Estimated by a model fitted to DFT

Compound	Space group	System	Theory	Result
quartz-type GeO2	-	substitutional Ti on the Ge site immediately neighbouring the Hf_Ge substitutional defect	surrogate HSE06	binding energy (positive if they attract) (Fermi level at the host's own trapped hole's level) 0.23 eV
Hf0.5Zr0.5O2 in hafnia's polar orthorhombic form, with Hf and Zr in alternate (001) planes	-	nearest-neighbor pair of substitutional Ta on the Zr sublattice and a C_Zr substitution	surrogate HSE06	association energy for C_Zr(+3) + Ta_Zr(+1) → C_Zr–Ta_Zr(+4) 0.08 eV
3C-SiC	F-43m	nearest-neighbour configuration of one F atom in an interstitial position and F on the Si sublattice	ML-estimated HSE06	binding energy (positive if they attract) (F_Si(+2) + F_i(-1) → F_Si–F_i(+1)) 3.81 eV
θ-Al2O3	-	single I atom replacing O directly beside one C atom in an interstitial position	estimated HSE06	binding energy of the pair in charge state -1 2.07 eV
polar orthorhombic HfO2	-	Al on Hf's site next to Ba on Hf's site	estimated HSE06	neutral binding energy 1.67 eV
zinc-blende GaAs	-	nearest-neighbor pair of a Li interstitial and a K atom at an interstitial site	ML-estimated HSE06	Fermi-level-dependent binding energy at the valence band's top -0.24 eV
silicon	-	Na_i interstitial beside Bi on the Si site	ML-predicted HSE06	binding energy (Fermi level at the valence band's top) -0.34 eV
α-quartz SiO2	-	F_i defect adjacent to Nb occupying one Si site	estimated HSE06	pair binding energy at total charge -1 0.81 eV
monoclinic Ga2O3	-	substitutional K on the Ga site adjacent to In substituting for Ga	estimated HSE06	association energy for In_Ga(0) + K_Ga(+1) → In_Ga–K_Ga(+1) 0.04 eV
crystalline InGaZnO4, with Ga and Zn ordered in rows	-	Nb replacing an In atom next to Sr at a Ga site	ML-predicted HSE06	reaction energy gain for Nb_In(+2) + Sr_Ga(-1) → Nb_In–Sr_Ga(+1) 0.73 eV
rhombohedral perovskite LaAlO3	-	Be in place of one La atom next to a Ge_La substitution	ML-predicted HSE06	binding energy in the neutral charge state 3.8 eV
Si2N2O	Cmc21	nearest-neighbor pair of an extra, interstitial Be atom and a V_Si vacancy	surrogate HSE06	binding energy (positive if they attract) (v_Si(-1) + Be_i(+2) → v_Si–Be_i(+1)) 4.46 eV